Machine-learning estimates, not calculations

[ML-r2SCAN+rVV10] R3m GeTe(11-20) covered by P3221 SiO2(10-11): work of separation per unit area = 1.37 J m⁻²